Estimates for ideal, clean interfaces

| compound | functional | remark | work of separation [J/m²] |
|---|---|---|---|
| Pt2Si(100) deposited on HfC(100) | surrogate r²SCAN+rVV10 | - | 2.6 |
| IrO2(100) deposited on Cs2P3(111) | surrogate r²SCAN+rVV10 | this method failed a lab check: work of separation | 1.1 |
| Hf(0001)/anti-anatase-type Mo2N(100) interface | surrogate r²SCAN+rVV10 | this method has passed no lab check, and failed one on pairs that react | 4.2 |
| Nb2GaC(0001) deposited on BaSiO3(001) | surrogate r²SCAN+rVV10 | this method failed a lab check: work of separation | 1 |
| Im-3m Ta(110) on P63/mmc SrAgP(10-10) | surrogate r²SCAN+rVV10 | this method failed a lab check: work of separation | 2.3 |
| YB2(10-11) deposited on VNi3(001) | surrogate r²SCAN+rVV10 | - | 3.8 |
| ZrMo2(100) deposited on Hf(0001) | surrogate r²SCAN+rVV10 | - | 4.2 |
| YCo5(11-21) deposited on Al(110) | surrogate r²SCAN+rVV10 | - | 3.7 |
| P4/mmm TiAl(110) on P-43m Cu3NbSe4(100) | surrogate r²SCAN+rVV10 | this method failed a lab check: work of separation | 1.5 |
| P-6m2 TaN(10-10) on P3121 BaZnO2(01-12) | surrogate r²SCAN+rVV10 | this method failed a lab check: work of separation | 1.4 |
| SrPd5(10-10) deposited on BaCu2Se2(100) | surrogate r²SCAN+rVV10 | this method failed a lab check: work of separation | 2.5 |
| Ni3B(001) deposited on ZnO(10-10) | surrogate r²SCAN+rVV10 | this method failed a lab check: work of separation | 2.8 |
| Ag2SeO4(011) deposited on LaInO3(100) | surrogate r²SCAN+rVV10 | - | 1.3 |
| Pnma ScAlO3(110) on P63/mmc MoSe2(0001) | surrogate r²SCAN+rVV10 | - | 0.3 |
| YZn(111) deposited on FeAl3Si2(001) | surrogate r²SCAN+rVV10 | - | 3 |
| NiF2(100) deposited on SrHCl(001) | surrogate r²SCAN+rVV10 | - | 0.3 |
| WP2(010) deposited on RbBr(100) | surrogate r²SCAN+rVV10 | this method failed a lab check: work of separation | 0.3 |
| Pm-3m FeCo(110) on Fm-3m CaS(100) | surrogate r²SCAN+rVV10 | this method failed a lab check: work of separation | 1.1 |
| NbB(111) deposited on ZnF2(110) | surrogate r²SCAN+rVV10 | this method failed a lab check: work of separation | 1.7 |
| ZnO(10-10) deposited on K2HgO2(001) | surrogate r²SCAN+rVV10 | - | 0.5 |
| P42/mnm MoO2(101) on P63/mmc Dy(10-10) | surrogate r²SCAN+rVV10 | - | 4 |
| TmIn3(100) deposited on Na3Sb(0001) | surrogate r²SCAN+rVV10 | this method failed a lab check: work of separation | 0.7 |
| Nb3Se4(10-10) deposited on AlAs(110) | surrogate r²SCAN+rVV10 | this method failed a lab check: work of separation | 0.9 |
| Nb3Au(100) deposited on Sr2Si(001) | surrogate r²SCAN+rVV10 | this method failed a lab check: work of separation | 2 |